According to ML-HSE06 with spin–orbit coupling, InP/Al0.8125Ga0.1875As0.1875Sb0.8125 on AlSb(110) (remark: this method failed a lab check) has a VBO (InP − Al₀.₈₁₂₅Ga₀.₁₈₇₅As₀.₁₈₇₅Sb₀.₈₁₂₅) of -0.44 eV.

At the ML-HSE06 with spin–orbit coupling level, the AlAs/Mg₀.₃₇₅Zn₀.₆₂₅O interface on ZnO(0001) (remark: this method failed a lab check) shows a VBO (AlAs − Mg₀.₃₇₅Zn₀.₆₂₅O) of 0.99 eV.

According to ML-HSE06 with spin–orbit coupling, the Zn₀.₁₈₇₅Cd₀.₈₁₂₅Se/InAs₀.₁₈₇₅P₀.₈₁₂₅ interface on InP(001) (remark: this method failed a lab check) has a VBO (Zn₀.₁₈₇₅Cd₀.₈₁₂₅Se − InAs₀.₁₈₇₅P₀.₈₁₂₅) of -0.40 eV.

According to ML-HSE06 with spin–orbit coupling, the AlP₀.₉₃₇₅Sb₀.₀₆₂₅/GaAs₀.₆₂₅P₀.₃₇₅ interface on In₀.₅Al₀.₅P(001) (remark: this method failed a lab check) has a VBO (AlP₀.₉₃₇₅Sb₀.₀₆₂₅ − GaAs₀.₆₂₅P₀.₃₇₅) of -0.54 eV.